Estimates, from a fitted model

Columns: ML-estimated forbidden gap [eV]; ML-estimated ΔH_f [eV/atom]; ML-estimated volume per atom [Å³]; ML-estimated hardness [GPa]; ML-estimated bulk modulus [GPa]
Sr$_{2}$BiSbO$_{6}$, 2.81 -2.28 14.6 6.8 130
Pb$_{3}$C$_{3}$ClO$_{8}$, 4.08 -1.40 14.1 1.6 59
LiCdSb (lithium cadmium antimonide), 0.62 -0.44 24 2.1 41.4
Na2Ag0.01Cu0.99SbS3, 1.79 -0.77 22 1.3 27.4
Nd$_{2}$O$_{4}$Zn, 4.10 -3.17 14.4 6.8 131
Ba$_{0.61}$Eu$_{0.001}$ClI$_{1.389}$, 2.30 -1.64 37 0.67 17.9
PbBi$_{0.96}$Sb$_{0.04}$O$_{2}$Br, 2.48 -1.26 21 1.1 49.7
SnSbS₂Br, 1.73 -0.51 27 0.9 26.6
CaNbPO2, 1.14 -2.46 15.0 7.3 113
Rb$_{1.2}$K$_{2.8}$HgP$_{2}$ (rubidium potassium mercury phosphide), 1.42 -0.48 37 1.1 18.2
KMgCO$_{3}$F, 7.43 -2.52 12.5 3.0 65
Ba5Hf2N6, 1.58 -1.20 21 5.1 68
CsAgS$_{6}$ (cesium silver sulfide), 2.33 -0.37 26 1.2 14.8
K$_{2}$Pd$_{0.2}$Ni$_{0.8}$Cl$_{2}$Br$_{2}$, 1.65 -1.56 30 0.9 14.6
RbBr0.97Cd0.03, 6.66 -1.99 41 0.09 13.9
CsHoZnS$_{3}$ (cesium holmium zinc sulfide), 3.31 -1.78 27 2.3 32.2
RbH$_{2}$(ClO$_{3}$)$_{3}$, 7.87 -0.50 14.6 1.0 15.4
Li$_{2}$Cd$_{3}$Se$_{3.6}$S$_{0.4}$O$_{12}$, 4.84 -1.38 14.3 2.3 43.7
BaO$_{0.97}$Cl$_{0.03}$, 4.35 -2.87 21 2.8 73
Ba$_{2}$Ca$_{2}$BiSbO, 0.78 -1.73 31 2.5 42.8
Ga$_{4}$ZnAs$_{4}$S, 1.62 -0.52 22 5.8 74
KAg$_{2}$TeSe$_{6}$, 1.57 -0.28 28 1.3 23.3
Rb$_{0.99}$K$_{0.01}$ScSe$_{2}$O$_{6}$, 5.09 -1.96 16.5 2.7 32.1
TaPbSe$_{3}$ (tantalum lead selenide), 0.25 -0.75 25 1.9 47.0
VCs2CuS4, 1.80 -1.13 29 1.5 21.4
Ga$_{2}$Se$_{0.3}$S$_{2.7}$, 2.95 -0.98 22 4.1 45.2
K$_{3}$NbS$_{4}$ (potassium niobium sulfide) (Pnma), 3.14 -1.40 29 1.0 18.9
La0.99Ce0.01P, 0.46 -1.75 27 4.5 85
La$_{3}$TaSe$_{2}$Cl$_{0.4}$O$_{4}$F$_{1.6}$, 2.40 -3.33 17.8 4.6 90
RbAlS2, 4.57 -1.57 27 1.3 24.6
Ba$_{4}$NbIr$_{3}$S$_{12}$ (barium niobium iridium sulfide), 0.93 -1.36 23 3.4 62
SrCu$_{2}$SnO$_{4}$ (strontium copper tin oxide), 1.89 -1.70 14.5 4.3 92